Values estimated by a neural network for known or invented materials.

With ML-r2SCAN+rVV10, we obtain for the (001) surface of Mg4Al4Cd3HgTe12 in C222_1, No. 20 a surface energy per unit area of 0.45 J m⁻².
Calculations on the (100) surface of CsNaGeSi5As6 in P21/m with ML-r²SCAN yield a surface energy per unit area of 0.18 J m⁻².
Calculations on the (1110) surface of Sr2Co7ZnGe3 in I-4m2, No. 119 with ML-r²SCAN yield a surface energy per unit area of 1.16 J m⁻².
With ML-r²SCAN, we obtain for the (3-10) surface of Ca2TaTe4 in P-1, No. 2 a surface energy per unit area of 0.29 J m⁻².
Calculations on the (10-11) surface of Nb2Si in P-62m, No. 189 with ML-r²SCAN yield a surface energy per unit area of 2.40 J m⁻².
With ML-r2SCAN+rVV10, we obtain for the (01-15) surface of N in R-3m, No. 166 a surface energy per unit area of 0.07 J m⁻².
Calculations on the (100) surface of BeGa2S4 in I-4, No. 82 with ML-r²SCAN yield a surface energy per unit area of 0.65 J m⁻².
With ML-r2SCAN+rVV10, we obtain for the (021) surface of Na2Zn2S3 in C2/m, No. 12 a surface energy per unit area of 0.53 J m⁻².
Calculations on the (110) surface of TlSnPS4 in Pna2_1, No. 33 with ML-r2SCAN+rVV10 yield a surface energy per unit area of 0.25 J m⁻².
With ML-r²SCAN, we obtain for the (110) surface of LiBeAsO4 in Pna2_1, No. 33 a surface energy per unit area of 0.75 J m⁻².
With ML-r²SCAN, we obtain for the (130) surface of Mn3GaO in Cmcm, No. 63 a surface energy per unit area of 1.07 J m⁻².
Calculations on the (11-22) surface of YHfNbO6 in P312, No. 149 with ML-r²SCAN yield a surface energy per unit area of 1.15 J m⁻².
With ML-r²SCAN, we obtain for the (010) surface of GaNi4Sn4H3Pd9 in Cmmm, No. 65 a surface energy per unit area of 1.00 J m⁻².
Calculations on the (011) surface of AuAsSe in Immm, No. 71 with ML-r2SCAN+rVV10 yield a surface energy per unit area of 0.38 J m⁻².
With ML-r²SCAN, we obtain for the (01-1) surface of Ra3Sb2O6 in P-1 a surface energy per unit area of 0.34 J m⁻².
Calculations on the (10-1) surface of Sb2MgO4 in C2/m, No. 12 with ML-r²SCAN yield a surface energy per unit area of 0.24 J m⁻².
Calculations on the (10-10) surface of Ti4HfN5 in P63/mmc with ML-r²SCAN yield a surface energy per unit area of 2.09 J m⁻².
Calculations on the (131) surface of Fe2Co in C2/m, No. 12 with ML-r2SCAN+rVV10 yield a surface energy per unit area of 2.94 J m⁻².
With ML-r²SCAN, we obtain for the (001) surface of Cd2Zn3O5 in P4/mmm, No. 123 a surface energy per unit area of 0.65 J m⁻².
With ML-r²SCAN, we obtain for the (24-1) surface of GaNbO4 in C2/c, No. 15 a surface energy per unit area of 0.86 J m⁻².
Calculations on the (001) surface of Nd2O2Te in I4/mmm, No. 139 with ML-r²SCAN yield a surface energy per unit area of 0.79 J m⁻².
Calculations on the (110) surface of InTaO4 in P-42_1m, No. 113 with ML-r²SCAN yield a surface energy per unit area of 1.15 J m⁻².
With ML-r²SCAN, we obtain for the (001) surface of V8MoN15 in C2/m a surface energy per unit area of 0.88 J m⁻².
Calculations on the (310) surface of Ta2LaSn2 in P4/mbm, No. 127 with ML-r²SCAN yield a surface energy per unit area of 1.29 J m⁻².
With ML-r2SCAN+U, we obtain for the (110) surface of Ni5Ge4O13 in C2, No. 5 a surface energy per unit area of 1.30 J m⁻².
Calculations on the (110) surface of TiPdP in P4/nmm, No. 129 with ML-r²SCAN yield a surface energy per unit area of 1.36 J m⁻².
With ML-r2SCAN+rVV10, we obtain for the (511) surface of RbVCl6 in C2/c, No. 15 a surface energy per unit area of 0.20 J m⁻².
With ML-r²SCAN, we obtain for the (001) surface of PrFe2Si2 in I4/mmm a surface energy per unit area of 1.67 J m⁻².
Calculations on the (111) surface of InZrCu4 in F-43m, No. 216 with ML-r²SCAN yield a surface energy per unit area of 1.45 J m⁻².
With ML-r²SCAN, we obtain for the (12-30) surface of BaGeHg4 in P-6, No. 174 a surface energy per unit area of 0.41 J m⁻².
Calculations on the (102) surface of CoGaSn2Te in P4/mmm, No. 123 with ML-r2SCAN+rVV10 yield a surface energy per unit area of 0.79 J m⁻².
Calculations on the (201) surface of Dy3Zr11W2N12 in P4/mmm, No. 123 with ML-r²SCAN yield a surface energy per unit area of 1.97 J m⁻².